MgSiSr [P6₃/mmc], antisite Mg on the Si sublattice, defect formation energy minimized over growth conditions by ML-r2SCAN with HSE06 band edges (remark: further charges may be stable) -> defect formation energy with EF halfway between the VBM and CBM 1.70 eV
Al₃NaO₈Y₂ [P4₃32], H interstitial defect by an ML model of the study of a defect (r2SCAN, against HSE06's band edges) (remark: further charges may be stable) -> E_f(defect) at EF = (EV + EC)/2 for the most favorable chemical potentials 0.97 eV
Ga₄GeO₈ [C2/m], Si atom occupying a Ga lattice site, defect formation energy minimized over growth conditions by ML-r2SCAN with HSE06 band edges (remark: further charges may be stable) -> defect formation energy with EF halfway between the VBM and CBM -0.74 eV
Ba₂La₂LiNiSe₆ [Cmcm], antisite Ba on the La sublattice, defect formation energy minimized over growth conditions by ML-r2SCAN+rVV10 with HSE06 band edges (remark: further charges may be stable) -> defect formation energy with EF halfway between the VBM and CBM 0.60 eV
ordered In₀.₂₅Al₀.₇₅N [Cm], H interstitial defect by an ML model of the study of a defect (r2SCAN, against HSE06's band edges) (remark: further charges may be stable) -> E_f(defect) at EF = (EV + EC)/2 for the most favorable chemical potentials 1.43 eV
antifluorite Na₂O, Cl atom occupying an O lattice site, defect formation energy minimized over growth conditions by ML-r2SCAN with HSE06 band edges (remark: further charges may be stable) -> defect formation energy with EF halfway between the VBM and CBM 0.35 eV
AgCsRb₂S₂ [Pnnm], P atom occupying a S lattice site, defect formation energy minimized over growth conditions by ML-r2SCAN+rVV10 with HSE06 band edges (remark: further charges may be stable) -> defect formation energy with EF halfway between the VBM and CBM 2.05 eV
Ce₃O₈Sn [I-42m], Sn monovacancy, defect formation energy minimized over growth conditions by ML-r2SCAN with HSE06 band edges (remark: further charges may be stable) -> defect formation energy with EF halfway between the VBM and CBM 3.96 eV
AlO₆Sc₃ [Cmc2₁], Ga atom occupying an O lattice site, defect formation energy minimized over growth conditions by ML-r2SCAN with HSE06 band edges (remark: further charges may be stable) -> defect formation energy with EF halfway between the VBM and CBM 3.65 eV
ordered MoSe₀.₅S₁.₅ [P3m1], Re atom occupying a Mo lattice site, defect formation energy minimized over growth conditions by ML-r2SCAN+rVV10 with HSE06 band edges (remark: further charges may be stable) -> defect formation energy with EF halfway between the VBM and CBM 0.51 eV
ordered Hg₀.₂₅Mg₀.₇₅S [P-4m2], Hg monovacancy, defect formation energy minimized over growth conditions by ML-r2SCAN+rVV10 with HSE06 band edges (remark: further charges may be stable) -> defect formation energy with EF halfway between the VBM and CBM 2.17 eV
Cu10Te4S13 [Cm], Mg on Cu's site, in the growth that favours it most by ML-r2SCAN with HSE06 band edges (remark: further charges may be stable) -> defect formation energy with EF halfway between the VBM and CBM 0.75 eV
Cs₂O₇P₂Rb₂ [C2/m], N atom occupying an O lattice site, defect formation energy minimized over growth conditions by ML-r2SCAN with HSE06 band edges (remark: further charges may be stable) -> defect formation energy with EF halfway between the VBM and CBM 1.34 eV
CaGeO₅Zr [P-1], P atom occupying a Ge lattice site, defect formation energy minimized over growth conditions by ML-r2SCAN with HSE06 band edges (remark: further charges may be stable) -> defect formation energy with EF halfway between the VBM and CBM -0.49 eV
F₃Y [P6₃/m], native F interstitial, defect formation energy minimized over growth conditions by ML-r2SCAN with HSE06 band edges (remark: further charges may be stable) -> defect formation energy with EF halfway between the VBM and CBM 0.65 eV
CuP₂ [Pbam], C atom occupying a P lattice site, defect formation energy minimized over growth conditions by ML-r2SCAN+rVV10 with HSE06 band edges (remark: further charges may be stable) -> defect formation energy with EF halfway between the VBM and CBM 1.94 eV
Bi₃Cs₃PaSe₈ [R-3m], antisite Bi on the Se sublattice, defect formation energy minimized over growth conditions by ML-r2SCAN with HSE06 band edges (remark: further charges may be stable) -> defect formation energy with EF halfway between the VBM and CBM 1.19 eV
NbO₁₄S₃Ta [Pna2₁], Cu interstitial defect, defect formation energy minimized over growth conditions by ML-r2SCAN with HSE06 band edges (remark: further charges may be stable) -> defect formation energy with EF halfway between the VBM and CBM -0.05 eV
Ga₂InLaO₉Sm₂ [P2₁], antisite Sm on the Ga sublattice, defect formation energy minimized over growth conditions by ML-r2SCAN with HSE06 band edges (remark: further charges may be stable) -> defect formation energy with EF halfway between the VBM and CBM 1.81 eV
O₆SSb₂ [C2/c], native O interstitial, defect formation energy minimized over growth conditions by ML-r2SCAN with HSE06 band edges (remark: further charges may be stable) -> defect formation energy with EF halfway between the VBM and CBM 1.20 eV
Lu₃O₁₄SbSi₂Sr₃ [P321], N interstitial defect by an ML model of the study of a defect (r2SCAN, against HSE06's band edges) (remark: further charges may be stable) -> E_f(defect) at EF = (EV + EC)/2 for the most favorable chemical potentials 4.91 eV
grossite (Al₄CaO₇), La atom occupying a Ca lattice site, defect formation energy minimized over growth conditions by ML-r2SCAN with HSE06 band edges (remark: further charges may be stable) -> defect formation energy with EF halfway between the VBM and CBM -1.01 eV
C₄Mg₃O₁₂Sr [R32], O monovacancy, defect formation energy minimized over growth conditions by ML-r2SCAN with HSE06 band edges (remark: further charges may be stable) -> defect formation energy with EF halfway between the VBM and CBM 2.37 eV
Ga7AlP8 [F-43m], interstitial N by an ML model of the study of a defect (r2SCAN+rVV10, against HSE06's band edges) (remark: further charges may be stable) -> E_f(defect) at EF = (EV + EC)/2 for the most favorable chemical potentials 3.61 eV